A fitted model's guesses (not calculations):

compound	space group	case	method	remark	result
tetragonal Y2O2(SO4)	#121	-	ML-r2SCAN	-	ε∞ 3.37
cubic BaB6(210) surface	#221	-	ML-r2SCAN	-	surface energy per unit area 2.16 J/m²
tetragonal Ir(HF2)F4	#119	-	ML-r2SCAN+rVV10	-	shear modulus μ 10.0 GPa
Cr2Ni3Ir3	Pmmm	-	ML-r2SCAN	-	estimated bandgap 0.00 eV
cubic Fe2Ir2O7(310) surface	#227	-	ML-r2SCAN	-	E_ads(O) from r2SCAN 1.02 eV
rhombohedral Ni3Hg2S2	#166	-	ML-r2SCAN	-	plasma energy ħω_p 3.31 eV
RbC2O2	C2/m	(001) surface	ML-r2SCAN+rVV10	-	surface energy per unit area 0.25 J/m²
a-SiLiBON (37.5 at.% Si, 2.5 at.% Li, 2.1 at.% B, 15.1 at.% O and 42.9 at.% N)	-	-	ML-r2SCAN+rVV10	a learned potential made the glass	ΔEf -1.47 eV per atom
amorphous Ti62Nb38 oxide	-	-	ML-r2SCAN with HSE06's shift	a learned potential made the glass; this method failed a lab check	estimated Tauc optical gap 4.05 eV
B2Mn3O9	I23	-	ML-r2SCAN+U	-	bulk elastic modulus 168 GPa
a-Bi–As–Se (37 at.% Bi, 10 at.% As and 53 at.% Se)	-	-	ML-r2SCAN+rVV10	a learned potential made the glass	mass per unit volume 6.28 g cm⁻³
triclinic AgCu2TaSe4	#1	-	ML-r2SCAN+rVV10	-	valence-band hole effective mass 0.96 m₀
amorphous aluminum germanium lutetium oxide (Ge/(Al+Ge+Lu) = 0.16, Lu/(Al+Ge+Lu) = 0.12)	-	-	ML-r2SCAN+rVV10	a learned potential made the glass	ΔEf -3.02 eV per atom
amorphous Zr49Si33Ti13Sc5 oxide	-	-	ML-r2SCAN with HSE06's shift	a learned potential made the glass; this method failed a lab check	estimated Tauc optical gap 4.58 eV
amorphous Te53Sc47 oxynitride with 14% N	-	-	ML-r2SCAN	a learned potential made the glass	estimated energy gap including band tails 2.41 eV
tetragonal BeP2(001) surface	#88	-	ML-r2SCAN+D4	-	IP 5.21 eV
tetragonal TaNb2O6	#136	-	ML-r2SCAN	-	estimated bandgap 0.00 eV
cubic CdZn7Se8	#216	samarium-for-zinc substitution (Sm_{Zn})	ML-r2SCAN with HSE06 band edges	further charges may be stable; 4f levels left out	(0/+) donor level above the valence band 2.18 eV
PbSe2	Pa-3	-	ML-r2SCAN+rVV10	-	bulk elastic modulus 41.2 GPa
amorphous SiO2/HfO2 with a mixed-oxide dipole layer (75% Te, 25% Bi)	-	-	ML-r2SCAN	a learned potential made the glass; this method failed a lab check; the HfO2 is largely crystalline	threshold voltage shift ΔVth -0.816 V
Al3Sc(111) in contact with KCl(110) (rock salt structure)	-	-	ML-r2SCAN+rVV10 with HSE06 band edges	-	n-type barrier height 2.35 eV
hexagonal Mn4AuGaN2	#187	-	ML-r2SCAN	-	ΔHf -0.41 eV per atom
Dy(10-11) [P63/mmc]/RbHgF3(100) [Pm-3m] junction	-	-	ML-r2SCAN+rVV10	this method failed a lab check	work of separation 5.81 J/m²
monoclinic C5H6LiN3O3	#14	-	ML-r2SCAN+rVV10	-	valence-band hole effective mass 8.7 m₀
β-Al1.5In0.5O3/β-Al1.25Ga0.75O3 heterojunction, (010) orientation, at the in-plane lattice constant of β-Al0.25Ga1.75O3	-	-	an ML model of a dielectric-dependent hybrid + spin-orbit coupling	this method failed a lab check	valence band discontinuity ΔEv (positive if higher in β-Al1.5In0.5O3) -0.18 eV
amorphous silicon scandium magnesium oxide (Sc/(Si+Sc+Mg) = 0.24, Mg/(Si+Sc+Mg) = 0.09)	-	-	ML-r2SCAN	a learned potential made the glass	estimated energy gap including band tails 4.34 eV
Pb2AlPaO6	R3	-	ML-r2SCAN+U and HSE06	-	ε∞ 5.07
triclinic N20H20Zr2	#2	-	ML-r2SCAN+rVV10	-	shear modulus μ 9.2 GPa
monoclinic K4V2O7	#12	vanadium self-interstitial	ML-r2SCAN with HSE06 band edges	further charges may be stable	(0/+) donor level above the valence band 3.60 eV
GaSbSe3	Cm	Sb vacancy, in the growth that favours it most	ML-r2SCAN+rVV10 with HSE06 band edges	further charges may be stable	defect formation enthalpy with the Fermi energy at midgap 0.32 eV
tetragonal SrLaRu2	#123	-	ML-r2SCAN	-	plasma energy ħω_p 4.89 eV
monoclinic La2Y3Au2	#12	-	ML-r2SCAN	-	ΔHf -0.52 eV per atom